titanium(0001) coating on thortveitite-structured yttrium disilicate (110) / ML-r2SCAN+rVV10 (remark: this method failed a lab check) / reversible work per unit area to separate the interface into two free surfaces 1.85 J m-2